Machine-learning estimates for materials that may not exist (not calculations):

Q: What does ML-r2SCAN give for BaMgOTe (P6₃mc, No. 186)?
A: The average LTC at 300 K excluding isotope scattering, from r2SCAN Boltzmann transport calculations is 4.3 W/(m·K).

Task: estimate the ML-r2SCAN+U result for MnTaO₄ (I4₁md, No. 109) (evaluated at temperature T = 300 K).
Answer: monoisotopic lattice thermal conductivity 8.7 W/(m·K)

Task: estimate the ML model of the study of a defect (r2SCAN+rVV10, against HSE06's band edges) result for N on S's site in WS2 (P63/mmc) (remark: further charges may be stable).
Answer: defect formation energy at mid-gap under the most favorable growth conditions 0.86 eV

Task: estimate the ML-r2SCAN result for amorphous Co82Y15Pt3 (remark: a learned potential made the glass; the modulus is about 15% above a fully relaxed glass's).
Answer: Young's modulus of elasticity 111 GPa

Q: What does ML-r2SCAN+rVV10 give for C24H28Ni2 (P-1) (temperature: 300)?
A: The average LTC at 300 K excluding isotope scattering, from r2SCAN Boltzmann transport calculations is 2.13 W/(m·K).

Task: estimate the ML-HSE06 result for C on N's site in InWN3 (C2/c) (remark: further charges may be stable).
Answer: E(0/+) - E_VBM 0.70 eV

Q: What does ML-r2SCAN on a learned potential's paths give for yttrium diffusing interstitially in Y₂AgP₂O (C2/m, No. 12) (ion charge: 2, path: the easiest)?
A: The migration barrier is 1.55 eV.

Q: What does ML-r2SCAN+rVV10 give for bilayer Ta2Pd3Se5 (remark: this method failed a lab check)?
A: The work of adhesion (Wad) is 0.363 J m-2.

Task: estimate the ML-r2SCAN result for the (001) surface of HoO(OH) (P21/m) (from the bulk band edges) (remark: 4f levels left out).
Answer: E_vac − E_VBM 4.71 eV

Task: estimate the ML-r2SCAN, quasi-harmonic to first order result for CrMnNi4Sn2 (R-3m).
Answer: average linear CTE at 300 K (r2SCAN) 15.0 ppm/°C

Q: What does ML-r2SCAN give for Si₁₆.₅Y₁₄.₉Sc₈.₈O₄₂.₅N₁₇.₃ glass (remark: a learned potential made the glass)?
A: The formation energy is -2.84 eV/atom.

Task: estimate the ML-r2SCAN result for a (112̄0) slab of Gd₂ZnO₄ (P3, No. 143).
Answer: E_vac − E_VBM 5.02 eV

Task: estimate the ML-r2SCAN result for Na2IrAgH6 (P-3m1).
Answer: effective hole mass 1.88 m0

Task: estimate the ML-r2SCAN+rVV10 result for amorphous Si57Al43 oxynitride with 32% N (remark: a learned potential made the glass).
Answer: Young's modulus of elasticity 150 GPa

Task: estimate the ML-HSE06+SOC result for GaAs0.3125Sb0.6875/In0.1875Ga0.8125P0.8125Sb0.1875 on GaAs(001) (remark: this method failed a lab check).
Answer: valence band step from the second layer to the first layer 0.89 eV

Q: What does ML-r2SCAN give for Zn₃CdTe₄ (P4̄3m, No. 215)?
A: The high-frequency dielectric constant ε∞ is 7.73.